Ti5Sn3 on ZnS(110) / ML-r²SCAN with HSE06 band edges (remark: this method failed a lab check) / electron barrier 1.09 eV
2L-Ti2SbS2 / ML-r²SCAN+rVV10 (remark: this method failed a lab check) / work of separation 0.396 J/m²